Estimated by a model fitted to DFT

Task: estimate the ML-HSE result for a molybdenum–sulfur defect pair (MoIn–SO) in bixbyite diindium trioxide in Ia-3, No. 206.
Answer: complex binding energy (energy released on pairing) for Fermi level at the host's own trapped hole's level -4.19 eV

Q: What does surrogate r²SCAN give for Ag(i) diffusion in β-gallium sesquioxide in C2/m, No. 12 (charge state +2)?
A: The migration barrier is 0.29 eV.